Estimates, from a fitted model

For each compound: ML-estimated heat of formation [eV/atom]; ML-estimated thermal conductivity [W/mK]; ML-estimated Young's modulus E [gigapascals]; ML-estimated bulk modulus B [GPa]
Cs2MnCl2Br2, -1.9 0.69 20.1 17.6
KH2BrO, -1.4 1.2 21.2 16.5
Ca5P3, -1.2 3.1 71 50.0
K2Ca4Ge8O21, -2.4 2.5 101 83
PbS2, -0.36 1.5 63 56
Cd2C3, 0.50 12 102 83
Cu2PdS3, -0.29 4.5 67 86
Fe3As, -0.13 8 136 121
HfCo3, -0.31 31 166 179
K6InSe4Cl, -1.4 0.9 25.2 19.7
K2SnF6, -3.0 2.6 34.3 26.3
CuAu2F8, -1.3 1.5 34.9 24.3
MgSeO4, -1.7 5.2 111 62
Mg(GaH4)2, 0.00 4.4 19.2 11.8
CaLu2Br8, -2.2 0.9 23.3 18.0
Cr2Bi, 0.12 6.5 83 74